Neural-network predictions (not simulated directly).

Calculations on intermetallic CoNi2Pt2 [No. 12] with ML-r²SCAN yield a ρλ along the most favorable axis of 7.5 ×10⁻¹⁶ Ω m².
Calculations on the gadolinium cobalt boride GdCo12B6 [No. 166] with ML-r²SCAN yield a ρλ along the most favorable axis of 16.1 ×10⁻¹⁶ Ω m².
Calculations on intermetallic Cr3Cu4Sn3Rh8 [No. 12] with ML-r²SCAN yield a ρλ along the most favorable axis of 18.8 ×10⁻¹⁶ Ω m².
With ML-r²SCAN, we obtain for intermetallic RhPd2Al2 [No. 65] a ρλ along the most favorable axis of 14.5 ×10⁻¹⁶ Ω m².
Calculations on Ti4V12Si9W9 [No. 163] with ML-r²SCAN yield a ρλ along the most favorable axis of 18.3 ×10⁻¹⁶ Ω m².
Calculations on MnNb3AlFe2Si3 [No. 1] with ML-r²SCAN yield a ρλ along the most favorable axis of 41.8 ×10⁻¹⁶ Ω m².
With ML-r²SCAN, we obtain for intermetallic Ga2Ni10Pd3Pt [No. 150] a ρλ along the most favorable axis of 10.8 ×10⁻¹⁶ Ω m².
With ML-r²SCAN, we obtain for intermetallic Ti5Rh6Ga [No. 71] a ρλ along the most favorable axis of 9.2 ×10⁻¹⁶ Ω m².
With ML-r²SCAN, we obtain for intermetallic Sc2TaRh9 [No. 123] a ρλ along the most favorable axis of 7.9 ×10⁻¹⁶ Ω m².
Calculations on intermetallic Ca3Pd2In [No. 123] with ML-r²SCAN yield a ρλ along the most favorable axis of 13.5 ×10⁻¹⁶ Ω m².
Calculations on intermetallic La2OsCu3 [No. 25] with ML-r²SCAN yield a ρλ along the most favorable axis of 15.4 ×10⁻¹⁶ Ω m².
With ML-r²SCAN, we obtain for Sr2Ca2Cu [I4/mmm] a ρλ along the most favorable axis of 18.4 ×10⁻¹⁶ Ω m².